These calculated values have been blurred a little, so none is exact.

Here the CBO (In₀.₈₇₅Al₀.₁₂₅As relative to Al₀.₆₂₅Ga₀.₃₇₅Sb) for the AlₓGa₁₋ₓSb (x = 0.625)/InₓAl₁₋ₓAs (x = 0.875) interface on InAs(001) is given by approximate HSE06+SOC as about -1.2 eV.
In the case of substitutional Sn on the Si site at the GaP/Si(001) interface (1.69×10¹⁴ per cm²), the energy of the substitutional solute in the first atomic layer on the Si side, relative to the primary interface site from approximate HSE06 hybrid DFT is -0.01 eV.
If approximate r²SCAN (VASP, on a learned potential's structure, mesh ang: 32) is used for a Σ11(113) grain boundary in Rh with H in hole 1, in a 2-fold cell, the resulting segregation energy normalized by the number of defects is about 0.0 eV.
Using approximate HSE06+SOC, we find that the CBO (In₀.₃₁₂₅Ga₀.₆₈₇₅P relative to Ge₀.₈₇₅Sn₀.₁₂₅) for the Ge₁₋ₓSnₓ (x = 0.125)/InₓGa₁₋ₓP (x = 0.3125) interface on GaAs(110) (remark: this method failed a lab check: barrier for electrons) is 0.63 eV.
The approximate r2SCAN meta-GGA (2-/-) charge transition level above the VBM for a carbon substitutional on oxygen complexed with a magnesium substitutional on silicon in alpha-quartz silica (P3₂21, trigonal) is about 4.32 eV.
Note on N on O's site next to Sb on Sn's site in rutile SnO2 (P42/mnm): metastable (2+/3+) charge transition level below the CBM with approximate HSE06 hybrid DFT is 2.0 eV.
For B for Si in the film (site 8, with 7 Ti, 1 Ge and 1 Si as neighbours) at a contact of amorphous Ti0.50(Si,Ge)0.50 on Si0.5Ge0.5, sample 17, approximate r²SCAN (VASP, relaxed) gives the ΔSBH for electrons as 0.16 eV.
For substitutional Pb on the Si site at the GaP/Si(001) interface (1.69×10¹⁴ per cm²), approximate HSE06 hybrid DFT gives the interface segregation energy E_seg with respect to bulk Si as about -0.03 eV.
With approximate HSE06 hybrid DFT, the 3D migration energy barrier E_m for tantalum hopping between interstitial positions in ZnTe (zinc telluride) (1+ charge state, unpaired electrons: 2) (remark: The search reached its limit of time before it had tried every likely hop, so a lower path is likelier than usual) is about 1.8 eV.
For P4₂/n Zr₃Si(110)/F-43m AlP(110) (remark: this method failed a lab check: a barrier's change between two metals on one substrate), the approximate r²SCAN+rVV10 with HSE06 band edges Φ_Bp is about 1.47 eV.
In the approximate HSE06+SOC description of the MgS₁₋ₓTeₓ (x = 0.25)/HgₓCd₁₋ₓS (x = 0.6875) interface on InP(001), the CBO (Hg₀.₆₈₇₅Cd₀.₃₁₂₅S relative to MgS₀.₇₅Te₀.₂₅) is about -2.1 eV.
If approximate HSE06 (VASP, unrelaxed, spin orbit: False) is used for In substituting for Ge at the interface of amorphous Ti₀.₅₀(Si,Ge)0.50 on Si₀.₅Ge₀.₅ (plane 1, site 4, 3 Ti and 3 Si neighbors, wide sample 4), the resulting ΔSBH for electrons is about 0.01 eV.
Within the approximate r2SCAN meta-GGA approximation, the (0/+) charge transition level above the VBM for F on O's site next to Zn on In's site in bixbyite In2O3 (Ia-3) takes the value about 0.46 eV.
In the case of a germanium substitutional on aluminum complexed with a hafnium substitutional on aluminum in AlN (aluminum nitride), the association energy (Ge_Al⁻ + Hf_Al⁻ -> (Ge_Al-Hf_Al)²⁻, positive if bound) from approximate HSE06 hybrid DFT is about 1.6 eV.
Modelling a nitrogen substitutional on oxygen complexed with a sulfur substitutional on oxygen in ZnO (zinc oxide) (remark: N_O–S_O can rearrange into a lower defect) with approximate PBE0, one finds that the (-/0) charge transition level above the VBM is about 1.85 eV.
